crystal	method	remark	n-type SBH [eV]
single-layer hafnium disulfide in contact with Td-WTe2	ML-r2SCAN+rVV10 with HSE06 band edges	this method failed a lab check	0.24
single-layer platinum diselenide in contact with indium(101)	ML-r2SCAN+rVV10 with HSE06 band edges	this method failed a lab check	0.62
single-layer molybdenum disulfide in contact with vanadium disulfide	ML-r2SCAN+rVV10 with HSE06 band edges	this method failed a lab check	1.34
monolayer h-BN on AuIn2(111)	ML-r2SCAN+rVV10 with HSE06 band edges	this method failed a lab check	2.69